{"formula": "MgTaOs2(110) slab", "sg": "Fm-3m", "xc": "ML-r2SCAN", "workfunction [eV]": 4.64}